A fitted model's guesses for known or invented materials

compound	theory	remark	hole barrier from the first layer into the second [eV]
interface of GaAsP (P fraction 0.3125) with Si on Si0.75Ge0.25(001)	ML-HSE06 + spin-orbit coupling	this method failed a lab check	0.26
In0.25Ga0.75Sb/In0.1875Al0.8125As on In0.3125Ga0.6875Sb(001)	ML-HSE06 + spin-orbit coupling	this method failed a lab check	0.62